Machine-learning estimates, not calculations

{"compound": "α-quartz SiO2", "system": "K occupying one Si site in the first coordination shell of C on the O sublattice", "method": "ML-estimated HSE06", "remark": "shallow levels aren't counted", "ε(-2/-3) referenced to the valence band edge [eV]": 6.09}
{"compound": "BN", "space_group": "F-43m", "system": "Mg occupying one B site and one Hf atom in place of a host B atom on neighbouring sites", "method": "ML-estimated HSE06", "neutral binding energy [eV]": 5.3}
{"compound": "2H-WS2", "space_group": "P63/mmc", "system": "Cl on S's site next to Se on S's site", "method": "estimated HSE06", "neutral-state association energy [eV]": -0.04}
{"compound": "wurtzite AlN", "space_group": "P63mc", "system": "Sn on Al's site next to interstitial vanadium (V, which isn't a vacancy)", "method": "ML-HSE06", "remark": "shallow levels aren't counted", "(2+/+) double donor level above the valence band [eV]": 3.26}